Surrogate-model predictions

At the ML-r2SCAN+rVV10 level, a Pd$_5$B$_2$ (201)/ZrH$_2$ (101) stack shows a work of separation W$_{sep}$ of 2.71 J/m².
At the ML-r2SCAN+rVV10 level, a TiC (100)/CdF$_2$ (110) stack (remark: this method failed a lab check: work of separation) shows a work of separation W$_{sep}$ of 1.26 J/m².
According to ML-r2SCAN+rVV10, a MgO (100)/SrNiF$_6$ (11$\bar{2}$0) stack has a work of separation W$_{sep}$ of 1 J/m².
At the ML-r2SCAN+rVV10 level, R-3m SnSb2Te4(0001) on P-3m1 BaMg2P2(0001) shows a work of separation W$_{sep}$ of 0.56 J/m².
According to ML-r2SCAN+rVV10, an IrGe (101)/SrSn (010) stack has a work of separation W$_{sep}$ of 1.61 J/m².
At the ML-r2SCAN+rVV10 level, a VRh$_3$ (110)/Ra (100) stack shows a work of separation W$_{sep}$ of 2.54 J/m².
At the ML-r2SCAN+rVV10 level, a FePt (100)/SrBi$_2$Ta$_2$O$_9$ (100) stack (remark: this method failed a lab check: work of separation) shows a work of separation W$_{sep}$ of 2.32 J/m².
According to ML-r2SCAN+rVV10, P63/m Ti3Se4(10-10) on P213 PtAl(110) has a work of separation W$_{sep}$ of 1.88 J/m².
At the ML-r2SCAN+rVV10 level, Pm-3m ZrIr3(111) on P63/mmc La(0001) shows a work of separation W$_{sep}$ of 3.65 J/m².
According to ML-r2SCAN+rVV10, an YPt$_3$ (111)/BaNb$_4$O$_6$ (001) stack has a work of separation W$_{sep}$ of 1.81 J/m².
According to ML-r2SCAN+rVV10, Fm-3m Ir(110) on I4/mcm Cr5B3(101) has a work of separation W$_{sep}$ of 5.81 J/m².
According to ML-r2SCAN+rVV10, a Mo$_3$Si (111)/Pb (100) stack has a work of separation W$_{sep}$ of 2.39 J/m².
According to ML-r2SCAN+rVV10, a Ru (10$\bar{1}$0)/CaPdF$_6$ (10$\bar{1}$1) stack (remark: this method failed a lab check: work of separation) has a work of separation W$_{sep}$ of 2.65 J/m².
At the ML-r2SCAN+rVV10 level, an Al (110)/YTaO$_4$ (010) stack (remark: this method failed a lab check: work of separation) shows a work of separation W$_{sep}$ of 0.86 J/m².
According to ML-r2SCAN+rVV10, an Al (111)/YCo$_5$ (0001) stack has a work of separation W$_{sep}$ of 4.69 J/m².
According to ML-r2SCAN+rVV10, F-43m AlSb(100) on Fm-3m PbS(110) has a work of separation W$_{sep}$ of 1.11 J/m².
At the ML-r2SCAN+rVV10 level, a Ba$_2$ZnN$_2$ (001)/orthorhombic CsPbBr$_3$ (010) stack shows a work of separation W$_{sep}$ of 0.97 J/m².
According to ML-r2SCAN+rVV10, Pm-3m LaMg(100) on Pm-3m TbZn(100) has a work of separation W$_{sep}$ of 2.08 J/m².
According to ML-r2SCAN+rVV10, Pm-3n Mo3Ge(100) on Fm-3m PbF2(111) (remark: this method failed a lab check: work of separation) has a work of separation W$_{sep}$ of 1.31 J/m².
At the ML-r2SCAN+rVV10 level, a Cs (100)/NaRhO$_2$ (10$\bar{1}$4) stack (remark: this method failed a lab check: work of separation) shows a work of separation W$_{sep}$ of 0.63 J/m².
According to ML-r2SCAN+rVV10, a Mg (10$\bar{1}$0)/LaRu$_2$ (111) stack has a work of separation W$_{sep}$ of 2.07 J/m².
At the ML-r2SCAN+rVV10 level, an In (110)/BaZrO$_3$ (110) stack (remark: this method failed a lab check: work of separation) shows a work of separation W$_{sep}$ of 0.75 J/m².
At the ML-r2SCAN+rVV10 level, a W$_2$B (211)/NbRu (111) stack shows a work of separation W$_{sep}$ of 5.31 J/m².
At the ML-r2SCAN+rVV10 level, a Cd (10$\bar{1}$1)/NbP (101) stack shows a work of separation W$_{sep}$ of 1.88 J/m².
According to ML-r2SCAN+rVV10, I4/mmm HfH2(101) on Cmcm YSi(111) has a work of separation W$_{sep}$ of 1.78 J/m².
According to ML-r2SCAN+rVV10, a KCl (110)/MgSe$_2$ (100) stack has a work of separation W$_{sep}$ of 0.33 J/m².
According to ML-r2SCAN+rVV10, a VFeSb (110)/Sr$_3$Ti$_2$O$_7$ (001) stack has a work of separation W$_{sep}$ of 1.46 J/m².
At the ML-r2SCAN+rVV10 level, a TaB (001)/Mo$_3$B$_2$ (110) stack shows a work of separation W$_{sep}$ of 6.43 J/m².
At the ML-r2SCAN+rVV10 level, a Tl (10$\bar{1}$1)/ScAlN$_2$ (010) [wurtzite (10-10)] stack (remark: this method failed a lab check: work of separation) shows a work of separation W$_{sep}$ of 1.11 J/m².
At the ML-r2SCAN+rVV10 level, Fd-3m NdMg2(100) on P4/nmm BiOCl(001) (remark: this method failed a lab check: work of separation) shows a work of separation W$_{sep}$ of 1.08 J/m².
According to ML-r2SCAN+rVV10, a SrPd$_2$ (100)/CoAsS (010) stack (remark: this method failed a lab check: work of separation) has a work of separation W$_{sep}$ of 1.83 J/m².
At the ML-r2SCAN+rVV10 level, Im-3m Nb(110) on Fddd RuAl2(001) (remark: this method failed a lab check: work of separation) shows a work of separation W$_{sep}$ of 3.93 J/m².